Estimates for ideal, clean interfaces

{"formula": "cubic RbBr(100)/pyrochlore Gd2Ti2O7(100) interface", "xc": "surrogate r2SCAN+rVV10", "work of separation [J/m²]": 0.67}
{"formula": "Sn(100) on CaWO4(001) (scheelite structure)", "xc": "surrogate r2SCAN+rVV10", "remark": "this method failed a lab check: a work of adhesion's change between two substrates", "work of separation [J/m²]": 0.32}